Machine-learning estimates, not calculations

ML-estimated HSE06 predicts that W at a site normally held by Ti adjacent to one F atom in place of a host O atom in anatase TiO2 (space group I41/amd) has an energy gain upon F_O(+1) + W_Ti(0) → F_O–W_Ti(+1) of -0.05 eV.